Estimated by a model fitted to DFT

| crystal | method | remark | work of separation [J/m²] |
|---|---|---|---|
| Fd-3m YPt2(100) on Im-3m Ta(100) | estimated r²SCAN+rVV10 | - | 4.39 |
| Sb2Se3(100) [Pnma] covered by Na2S(110) [Fm-3m] | estimated r²SCAN+rVV10 | - | 0.33 |
| MoS2(0001) [R3m] covered by HoMg(100) [Pm-3m] | estimated r²SCAN+rVV10 | this method failed a lab check: work of separation | 1.83 |
| Sb(0001) deposited on CaTiO3(001) (orthorhombic perovskite structure) | estimated r²SCAN+rVV10 | this method failed a lab check: a work of adhesion's change between two substrates | 0.34 |